Machine-learning estimates, not calculations

Crystal & Method & Remark & Ideal work of separation [J/m2] \\
\hline
tetragonal Sn(100) deposited on cubic CsBr(110) & ML-predicted r2SCAN+rVV10 & this method failed a lab check: work of separation & 0.29 \\
orthorhombic NiSi(001) deposited on orthorhombic SrN₆(011) & ML-predicted r2SCAN+rVV10 & this method failed a lab check: work of separation & 0.67 \\
A15 Nb₃Au(100) deposited on trigonal TiSe₂(0001) & ML-predicted r2SCAN+rVV10 & - & 1.95 \\
Fm-3m Co2MnSi(110) on P4/nmm CaHBr(001) & ML-predicted r2SCAN+rVV10 & this method failed a lab check: work of separation & 0.3 \\
hexagonal Pm(0001) deposited on orthorhombic FeAl₆(001) & ML-predicted r2SCAN+rVV10 & - & 2.85 \\
I4/mcm RbN3(001) on Fd-3m C(110) & ML-predicted r2SCAN+rVV10 & - & 1.14 \\
bcc Ta(110) deposited on tetragonal Ba₄Sb₂O(101) & ML-predicted r2SCAN+rVV10 & this method failed a lab check: work of separation & 1.36 \\
cubic HfB₁₂(111) deposited on bcc Ta(111) & ML-predicted r2SCAN+rVV10 & - & 5.84 \\
Al(001)/Sn-terminated orthorhombic perovskite-structured CaSnO₃(010) & ML-predicted r2SCAN+rVV10 & this method failed a lab check: a work of adhesion's change between two substrates & 2.48 \\
HfO₂(001) [Pbca] deposited on monoclinic HfZrO₄(001) [ferroelectric hafnia (100)] & ML-predicted r2SCAN+rVV10 & - & 3.19 \\
tetragonal TiAl₃(112) deposited on cubic ScPt₃(110) & ML-predicted r2SCAN+rVV10 & - & 4.62 \\
cubic ScSe(100) deposited on monoclinic Li₃TaO₄(001) & ML-predicted r2SCAN+rVV10 & this method failed a lab check: work of separation & 0.77 \\
Cu(001)/C(001) (diamond type) & ML-predicted r2SCAN+rVV10 & this method failed its lab check & 2.62 \\
hexagonal Nb₄AlC₃(0001) deposited on fluorite-type PrH₂(110) & ML-predicted r2SCAN+rVV10 & - & 2.21 \\
delafossite PtCoO₂(0001) deposited on CrB-type TaB(010) & ML-predicted r2SCAN+rVV10 & - & 6.95 \\
tetragonal NbTe₄(100) deposited on tetragonal InGaSb₂(100) [zincblende (110)] & ML-predicted r2SCAN+rVV10 & this method failed a lab check: work of separation & 0.44 \\
tetragonal K₂PdCl₄(111) deposited on rhombohedral TlBiS₂(10-11) & ML-predicted r2SCAN+rVV10 & - & 0.44 \\
Pa-3 CuS2(100) on Cmce LaOS(201) & ML-predicted r2SCAN+rVV10 & this method failed a lab check: work of separation & 0.6 \\
cubic Laves phase PrPt₂(110) deposited on fluorite CaF₂(110) & ML-predicted r2SCAN+rVV10 & this method failed a lab check: work of separation & 0.99 \\
Im-3m Ra(110) on P21/m V2O5(001) & ML-predicted r2SCAN+rVV10 & this method failed a lab check: work of separation & 3.43 \\
β-Mo₂N(001) deposited on emplectite BiCuS₂(001) & ML-predicted r2SCAN+rVV10 & this method failed a lab check: work of separation & 1.67 \\
B20 PdGa(111) deposited on rhombohedral Bi₂Te₃(0001) & ML-predicted r2SCAN+rVV10 & this method failed a lab check: work of separation & 0.94 \\
B2 TbMg(110) deposited on D03 Fe₃Si(110) & ML-predicted r2SCAN+rVV10 & - & 2.71 \\
CaCu5-type ThIr₅(10-10) deposited on tetragonal Nb₅Se₄(100) & ML-predicted r2SCAN+rVV10 & - & 1.86 \\
I4/mmm In(001) on P213 RhSi(111) & ML-predicted r2SCAN+rVV10 & - & 2.57 \\
marcasite-type CuSe₂(010) deposited on monoclinic ScNbO₄(110) & ML-predicted r2SCAN+rVV10 & this method failed a lab check: work of separation & 0.5 \\
NaCl-type ThGe(100) deposited on hexagonal Y₅Ge₃(10-10) & ML-predicted r2SCAN+rVV10 & - & 1.94 \\
I4/mmm NbGa3(101) on P4/mmm PdHg(101) & ML-predicted r2SCAN+rVV10 & - & 2.4 \\
monoclinic Ni₃Sn₄(100) deposited on orthorhombic Pd₇Se₄(010) & ML-predicted r2SCAN+rVV10 & - & 2.79 \\
cubic LaN(100) deposited on cubic RbBr(100) & ML-predicted r2SCAN+rVV10 & - & 0.3 \\
fcc Ag(100) deposited on tetragonal Zr₃Te(100) & ML-predicted r2SCAN+rVV10 & - & 2.03 \\
orthorhombic SrNbO₃(100) deposited on cubic Cu₃NbSe₄(110) & ML-predicted r2SCAN+rVV10 & this method failed a lab check: work of separation & 1.16 \\